Machine-learning estimates, not calculations

At the ML-estimated HSE level, a Mg(Zn)-Sr(Ga) pair in GaInO4Zn [P2/m, No. 10] (an ordered alloy) shows a pairing energy (positive means attraction) for Mg(Zn)^0 + Sr(Ga)^+ -> (Mg(Zn)–Sr(Ga))^+ of 0.06 eV.
According to ML-predicted HSE, a La(Al)-Cu(i) pair in alpha-Al2O3 has a pairing energy (positive means attraction) for La(Al)^0 + Cu(i)^3+ -> (La(Al)–Cu(i))^3+ of 0.5 eV.
At the ML-estimated HSE level, interstitial K next to interstitial K in α-quartz SiO2 [P3221] shows a pairing energy (positive means attraction) for K(i)^+ + K(i)^+ -> (K(i)–K(i))^2+ of -0.95 eV.
At the ML-HSE level, Ga on Hf's site next to Sb on Hf's site in HfZrO4 [Pc] (an ordered alloy) shows a pairing energy (positive means attraction) for E_F at midgap of 0.36 eV.